Neural-network predictions for possibly hypothetical materials

ML-r2SCAN run on Mo(I) alloy at 500 K finished: GB segregation free energy = -1.8 eV
ML-r2SCAN run on Cu(I) alloy at 750 K finished: GB segregation free energy = -1.3 eV
ML-r2SCAN run on Cd-doped hcp-Co at 550 K finished: GB segregation free energy = -0.6 eV
ML-r2SCAN run on Cu(In) alloy at 900 K finished: GB segregation free energy = -0.5 eV
ML-r2SCAN run on Pt in Rh at 600 K finished: GB segregation free energy = -0.2 eV
ML-r2SCAN run on Pd(Zn) alloy at 550 K finished: GB segregation free energy = -0.1 eV
ML-r2SCAN run on Bi in Ru at 900 K finished: GB segregation free energy = -1.0 eV
ML-r2SCAN run on Rh in Ni at 900 K finished: GB segregation free energy = -0.2 eV
ML-r2SCAN run on H in Ag at 600 K finished: GB segregation free energy = 0.0 eV
ML-r2SCAN run on O in Pd at 500 K finished: GB segregation free energy = -0.6 eV
ML-r2SCAN run on Br-doped hcp-Co at 550 K finished: GB segregation free energy = -1.1 eV
ML-r2SCAN run on Ni(Bi) alloy at 650 K finished: GB segregation free energy = -1.1 eV
ML-r2SCAN run on Ag(Sb) alloy at 500 K finished: GB segregation free energy = -0.2 eV
ML-r2SCAN run on Ca in Pd at 550 K finished: GB segregation free energy = -0.6 eV
ML-r2SCAN run on Ni(C) alloy at 850 K finished: GB segregation free energy = -0.8 eV
ML-r2SCAN run on Co(Sr) alloy at 850 K finished: GB segregation free energy = -2.0 eV
ML-r2SCAN run on Ag(Zr) alloy at 400 K finished: GB segregation free energy = -0.2 eV
ML-r2SCAN run on Rh(La) alloy at 600 K finished: GB segregation free energy = -1.8 eV
ML-r2SCAN run on Ti(Ir) alloy at 700 K finished: GB segregation free energy = -0.5 eV
ML-r2SCAN run on Ta(S) alloy at 550 K finished: GB segregation free energy = -2.3 eV
ML-r2SCAN run on Au(O) alloy at 550 K finished: GB segregation free energy = -0.4 eV
ML-r2SCAN run on Rh(Ga) alloy at 850 K finished: GB segregation free energy = -0.3 eV
ML-r2SCAN run on Ni(Au) alloy at 450 K finished: GB segregation free energy = -0.6 eV
ML-r2SCAN run on Cu(Ge) alloy at 450 K finished: GB segregation free energy = -0.4 eV